Estimates, from a fitted model

For each compound: ML-estimated smallest direct gap [electron volts]; ML-estimated band gap [eV]
Re3InP5, 0.82 0.39
In0.53Ga0.37Al0.1As0.9N0.1, 0.90 0.79
In7S10, 2.46 2.0
Ba0.6Na0.4Si2, 0.86 0.9
Pb0.23Sr0.77Ti0.995Mn0.005O3, 3.52 3.1
Al1.16Ga0.84O3, 7.02 6.6
BaSi2WO8 (#63), 4.46 3.9
Si3Ge3C, 1.24 1.0
CoAlO3, 2.94 2.4
(CH3NH3)3Sb2O9 (#194), 5.02 4.1
Rb2KGeF7, 8.90 8.0
Sr2CdO2Br2, 4.28 3.5
Ca0.8Ba0.2HfN2, 2.04 2.0
Cu3PCl3 (#164), 2.29 2.1
Bi2AgKSe4, 1.01 0.62
K3NbSe4, 2.53 2.5
RbSe, 2.29 1.9
Cs2B2Se7, 2.50 2.3
Sb2Te0.93Se2.07 (#166), 0.25 0.38
Al0.44Ga1.56O3 (#167), 6.03 5.7
Mg3As2O8, 6.05 5.6
SeO, 3.50 3.1
Eu3K2Sn2S8, 2.01 1.8
Lu3O4 (Pnma), 5.26 5.3
Ge0.03Sn0.97O, 2.50 1.4
MgSr2As2, 1.89 1.6
Cd2BaN2, 0.93 1.0
Sn0.87Na0.13O, 2.44 2.1
K2N2Pd, 1.87 1.1
AlC2F6TeCl3 (#57), 5.24 4.6
HgH10C3Br3N, 4.02 3.3
Sn2Tl2Eu3S8 (#220), 1.87 1.6